Predictions of a model fitted to DFT (not simulated directly)

ML-r²SCAN predicts that La2Pt2Rh (Immm) has a volume-specific absorption cross-section σ_abs/V of a small sphere in H₂O (700–1350 nm) of 5.17 μm²/μm³.